Within ML-DFT (r2SCAN), tetragonal Ca2Ag3Sn2B3S11 (space group #122) is found to have an optical anisotropy Δn of 0.079.
Within ML-r2SCAN+rVV10 with HSE06 band edges, a niobium substitutional on vanadium in orthorhombic V2O5 (vanadium oxide) (space group #59) (in the growth that favours it most) (remark: further charges may be stable) is found to have a formation energy in the 0 charge state with the Fermi level at the valence band maximum of 0.97 eV.
YInTl (space group Fmmm) was studied in ML-DFT (r2SCAN), where its DOS(EF) equals 0.443 per eV per atom.
Within ML-hybrid DFT (HSE06), BiBr3 (space group Pnma) is found to have an estimated spin-orbit-corrected direct band-gap energy of 2.86 eV.
Within ML-DFT (r2SCAN), tetragonal intermetallic Sr2Rh3Zn4Sn (space group #115) is found to have a minimum unscreened plasma energy over polarizations of 2.74 eV.
orthorhombic Zn3BN3 (space group #36) was studied in ML-DFT (r2SCAN), where its atomic volume equals 10.5 A^3/atom.
Within ML-DFT (r2SCAN), Ba8SrMgGa4 (space group I-4m2) is found to have an ε2^inter(1.25 eV) of 21.7.
hexagonal intermetallic CaPd3Zn2 (space group #191) was studied in ML-DFT (r2SCAN), where its AU equals 0.138.